Approximate values from a learned model for known or invented materials (not first-principles results)

Calculations on tetragonal Sc5NiIr4 (P4/mmm, No. 123) with ML-r2SCAN yield a Drude plasma energy ħΩ_p of 3.9 eV.
With ML-r2SCAN, we obtain for rhombohedral AlSnTe2 (R-3m, No. 166) a plasma energy ħω_p (r2SCAN) of 4.9 eV.
With ML-r2SCAN, we obtain for CeSi15NiPt7Au7 (P4/mmm) a Drude plasma energy ħΩ_p of 3.6 eV.
With ML-r2SCAN, we obtain for monoclinic Sc10Ga4CoPd5 (Pm, No. 6) a Drude plasma energy ħΩ_p of 2.4 eV.
With ML-r2SCAN, we obtain for tetragonal ZrTa2Tl (P4/nmm, No. 129) a Drude plasma energy ħΩ_p of 4.2 eV.
With ML-r2SCAN, we obtain for tetragonal La2NiPt9 (P4/mmm, No. 123) a Drude plasma energy ħΩ_p of 3.3 eV.
Calculations on tetragonal NbMnSb (P4/nmm, No. 129) with ML-r2SCAN yield a Drude plasma energy ħΩ_p of 2.7 eV.
With ML-r2SCAN, we obtain for orthorhombic V2CoBe2Si (Cmcm, No. 63) a Drude plasma energy ħΩ_p of 2.9 eV.
Calculations on triclinic Nb4FeRh5 (P-1, No. 2) with ML-r2SCAN yield a Drude plasma energy ħΩ_p of 3.1 eV.
Calculations on tetragonal LiB12 (I-42m, No. 121) with ML-r2SCAN yield a Drude plasma energy ħΩ_p of 3.0 eV.
With ML-r2SCAN, from the Fermi surface, we obtain for orthorhombic Lu3HfN4 (Cmmm, No. 65) an average Drude plasma frequency of 5.1 eV.
With ML-r2SCAN, we obtain for tetragonal Ba2Mn3Sb2O2 (I4/mmm, No. 139) a Drude plasma energy ħΩ_p of 1.0 eV.
Calculations on tetragonal Mg3Ti8Ag12Pd7 (P4/mmm, No. 123) with ML-r2SCAN yield a Drude plasma energy ħΩ_p of 3.0 eV.
Calculations on monoclinic Na3NpSn2S6 (C2/m, No. 12) with ML-r2SCAN+rVV10 yield a Drude plasma energy ħΩ_p of 1.3 eV.
With ML-r2SCAN, we obtain for monoclinic YFeBN (P2/m, No. 10) a Drude plasma energy ħΩ_p of 2.2 eV.
With ML-r2SCAN, we obtain for Sc6Mn3In3Co2 (P4/mmm) a Drude plasma energy ħΩ_p of 3.1 eV.